Learned estimates of DFT results (not first-principles results).

1. interface of PbTiO3 with PbSnO3, (001) orientation, at the in-plane lattice constant of YLuO3: an ML model of a dielectric-dependent hybrid with spin–orbit coupling (remark: this method failed a lab check) electron barrier from PbTiO3 into PbSnO3 0.22 eV
2. CdAs2O6 in C2/c, no. 15, at 300 kelvin: ML-r2SCAN lattice thermal conductivity without isotope scattering 2.13 W/mK
3. ReSn18N30H11 in P1: ML-r2SCAN estimated band gap 0.48 eV
4. Sc3CoC4 on diamond(111): ML-r2SCAN energy per unit interface area 2.61 J m-2
5. C30H22Cl2O2P4 in P-1, no. 2: ML-r²SCAN+rVV10 estimated band gap 3.42 eV
6. ZnFeCo2Pb7C3 in P4/mmm, no. 123: ML-r2SCAN E_form 0.25 eV atom⁻¹
7. amorphous Sc47Al46Si7 oxide: ML-r2SCAN (remark: a learned potential made the glass) formation energy E_f -3.35 eV atom⁻¹
8. Ti4SnO10 in P42/mnm, (211) surface: ML-r2SCAN surface formation energy 1.02 J m-2
9. Hf3ZrC2Se2 in P3m1, (0001) surface: ML-r2SCAN work function 5.08 eV
10. NaCuNiTiO4 in Pmmm: ML-r²SCAN+U G-modulus 61 GPa
11. Pd23B6 in P-1: ML-PBEsol bulk resistivity at room temperature 17.6 μΩ cm
12. Sc3Ge2 in Pmma, no. 51: ML-r2SCAN K_0 88 GPa
13. amorphous Si62Ca38 at 1.981 g/cm³: ML-r²SCAN+rVV10 (remark: a learned potential made the glass) Young's modulus (Y) 55 GPa
14. Li24CuNb7O28 in P1, no. 1: ML-r2SCAN E_form -2.42 eV atom⁻¹
15. Be3TaBO7 in R3m, no. 160, (11-20) slab: ML-r²SCAN+rVV10 ionisation energy 7.48 eV
16. ScGa(PO4)2 in Cc, (010) surface, from the bulk band edges: ML-HSE06 ionisation energy 9.75 eV